Predictions of a model fitted to DFT for possibly hypothetical materials (not simulated directly):

Ba6Sr3Ni [Cmcm] was studied in ML-r2SCAN, where its theoretical density equals 3.31 g cm⁻³. tetragonal Mo₇Si₁₂TaV₄ [P4/mmm] was studied in ML-r2SCAN, where its mean atomic volume equals 13.3 Å^3/atom. orthorhombic GeO₅SnZn [P2₁2₁2] was studied in ML-r2SCAN shifted to the HSE06 gap, where its direct absorption edge (α = 1 μm⁻¹) equals 3.97 eV. Zr4AuIr3 [C2/m] was studied in ML-r2SCAN, where its absorption cross section per unit volume of a small sphere in water from 400 to 700 nm equals 13.2 μm²/μm³. Within ML-r2SCAN, monoclinic IrSnZr₂ [P2₁/m] is found to have an imaginary part of the dielectric function at 633 nm of 18.4. CdO (100) (Fm3̄m) deposited on FeSi (110) (P2₁3) was studied in ML-r2SCAN+rVV10, where its interfacial dipole equals -1.69 eV. Within ML-r2SCAN+rVV10, hexagonal GaMnSe₇Y₃ [P6₃] (at a temperature of 300 K) is found to have a volumetric heat capacity at constant volume of 1.68 MJ/(m³ K). Within ML-r2SCAN, monoclinic AuGeP [C2] is found to have a width of the largest phonon bandgap of 59 cm^-1. Within ML-r2SCAN+rVV10, Ti2GaAl [Cmcm] is found to have a theoretical density of 5.07 g cm⁻³. Within ML-r2SCAN, Y2PdAl3 [P63/mmc] is found to have a universal anisotropy index (5G_V/G_R + K_V/K_R − 6) of 0.042. tetragonal Cu₈Zn [I4/mmm] was studied in ML-r2SCAN, where its v_F,rms equals 10.9 ×10⁵ m/s. tetragonal Al₄GeSb₂Se [I4̄2m] (at a temperature of 300 K) was studied in ML-r2SCAN+rVV10, where its median group velocity of heat-carrying phonons equals 2.44 km s⁻¹.